Surrogate-model predictions

At the ML-estimated HSE06 level, S on the C sublattice as a nearest neighbour of the Mn_i defect in diamond (C) shows a charge-conserving binding energy for S_C(0) + Mn_i(0) → S_C–Mn_i(0) of 3.07 eV. At the ML-predicted HSE06 level, the 1NN complex of Bi at a site normally held by C with N on the C sublattice in 4H-SiC shows a neutral-state association energy of 1.45 eV.